# Properties predicted by machine learning for possibly hypothetical materials (not simulated directly)

- ThGePt (space group P4_2/m): ML-r²SCAN heat of formation -1.2 eV atom⁻¹
- AgLiZrS3 (space group Cmcm): ML-HSE06 heat of formation -1.3 eV atom⁻¹
- Ce3CdAlS7 (space group P6_3): ML-r²SCAN heat of formation -1.9 eV atom⁻¹
- Y2Rh2Si (space group C2/c): ML-r²SCAN heat of formation -1.0 eV atom⁻¹
- U2TcN2 (space group I4/mmm): ML-r²SCAN heat of formation -1.2 eV atom⁻¹
- InGe3Se (space group P63mc): ML-r2SCAN+rVV10 heat of formation -0.2 eV atom⁻¹
- Ni5AlB2 (space group Immm): ML-r2SCAN+rVV10 heat of formation -0.3 eV atom⁻¹
- TiCu3Zn (space group Pnma): ML-r²SCAN heat of formation -0.1 eV atom⁻¹
- Hg3Al2Te6 (space group R3): ML-r²SCAN heat of formation -0.4 eV atom⁻¹
- In3NbS6 (space group P3m1): ML-r2SCAN+rVV10 heat of formation -0.8 eV atom⁻¹
- LuFeGe (space group Pnma): ML-PBEsol heat of formation -0.6 eV atom⁻¹
- Ti5Zn3Pd2Pt10 (space group C2/m): ML-r²SCAN heat of formation -0.9 eV atom⁻¹
- LaMnAl7In8Pt12 (space group I-4): ML-r²SCAN heat of formation -0.8 eV atom⁻¹
- La4Al2Ga5 (space group P2/m): ML-r²SCAN heat of formation -0.6 eV atom⁻¹
- Dy2O2(SO4) (space group C2/c): ML-r²SCAN heat of formation -3.0 eV atom⁻¹
- Zr15Ti2Zn14Ga3Ni2 (space group R-3m): ML-r²SCAN heat of formation -0.4 eV atom⁻¹